ordered Ga$_{0.25}$Al$_{0.75}$N (Pm), point defect Cr$_\text{Ga}$ by ML-HSE06 hybrid DFT (remark: further charges may be stable) -> (+/0) defect level above the top of the valence band 2.50 eV
monolayer ZrS3 on VTe2 by ML-r²SCAN+rVV10 with HSE06 band edges (remark: this method failed a lab check) -> barrier height Φ$_{Bn}$ 0.27 eV
amorphous SiO$_2$/HfO$_2$ gate stack with 3.6×10¹⁴ cations/cm² in its 50% V–50% Pa oxide dipole layer by ML-r2SCAN meta-GGA (remark: a learned potential made the glass; this method failed a lab check; the HfO2 is largely crystalline) -> ΔV$_{th}$ -0.261 V
Fm-3m InTe(111) on P4/nmm Bi2OS2(001) by ML-r²SCAN+rVV10 with HSE06 band edges (remark: this method failed a lab check) -> barrier height Φ$_{Bn}$ -0.36 eV
Co2GaGe2 (P-3m1) by ML-r2SCAN meta-GGA -> shear modulus 69 GPa
amorphous Ti-Ta-La-Ba-O (cation ratio Ti:Ta:La:Ba = 36:24:24:16) by ML-r²SCAN+rVV10 (remark: a learned potential made the glass) -> formation energy relative to the pure elements -3.42 eV atom⁻¹
Y3AlGa8Cu3Ru (P-4m2), (113) surface by ML-r2SCAN meta-GGA -> specific surface energy 1.27 J/m^2
Gd$_2$BiO$_2$(101) covered by tungsten disilicide (001) by ML-r²SCAN+rVV10 (remark: this method failed a lab check) -> ideal work of separation (W$_{sep}$) 1.62 J/m^2
La$_4$Co$_2$Sb$_6$Te$_5$As (P3m1) by ML-r2SCAN meta-GGA -> shear modulus 33.2 GPa
RbBa$_2$AgGe$_2$C$_2$ (C2/c) by ML-HSE06 hybrid DFT -> predicted bandgap 0.07 eV
Ga$_8$CuPdAu (R3) by ML-r²SCAN, from the Fermi surface -> direction-averaged plasma frequency 5.81 eV
amorphous Al-B-Ti-O (cation ratio Al:B:Ti = 56:30:14) by ML-r2SCAN meta-GGA (remark: a learned potential made the glass) -> static dielectric constant 8.4
zinc telluride–indium phosphide heterointerface on GaSb(001) by ML-HSE06 + SOC (remark: this method failed a lab check) -> VBM of the first layer relative to the second layer 0.18 eV
amorphous Hf$_{31.2}$In$_{2.5}$La$_{2.1}$O$_{53.9}$N$_{10.3}$ by ML-r²SCAN+rVV10 (remark: a learned potential made the glass) -> tensile modulus 145 GPa
Ag$_3$B$_6$O$_{10}$I (Pnma) by ML-r2SCAN meta-GGA -> electronic dielectric permittivity ε$_{el}$ (r2SCAN meta-GGA) 3.40
amorphous germanium-arsenic-selenium (7 at.% Ge, 45 at.% As and 48 at.% Se) by ML-r²SCAN+D3 (remark: a learned potential made the glass) -> predicted band gap excluding tail states 1.63 eV
In$_2$SnO$_4$ (P42$_1$2) by ML-r2SCAN meta-GGA -> electronic dielectric permittivity ε$_{el}$ (r2SCAN meta-GGA) 5.22
Ag$_2$In$_2$GeTe$_6$ (Cc) by ML-r2SCAN meta-GGA -> electronic dielectric permittivity ε$_{el}$ (r2SCAN meta-GGA) 10.6
Sc$_6$Nb$_7$Al$_{16}$(311) surface (Fm$\bar{3}$m) by ML-DFT (PBEsol) -> specific surface energy 1.96 J/m^2
BaMgPtAl (R3m) by ML-r2SCAN meta-GGA -> ħω_p 4.15 eV
hexagonal cadmium selenide (11$\bar{2}$0) on top of rubidium oxide (110), coincidence cell 4 by ML-r²SCAN+rVV10 with HSE06 band edges -> VBM of the film relative to the substrate -0.87 eV
Mn2Rh5Sn (P4/mmm) by ML-r2SCAN meta-GGA -> predicted bandgap 0.00 eV
Li$_2$ScHfN$_3$ (P2/m) by ML-r2SCAN meta-GGA (remark: without LO-TO splitting) -> highest-frequency Γ mode without LO–TO splitting 707 cm^-1
Ho$_2$O$_2$Se(0001) covered by zinc gallate (111) by ML-r²SCAN+rVV10 (remark: this method failed a lab check) -> ideal work of separation (W$_{sep}$) 1.82 J/m^2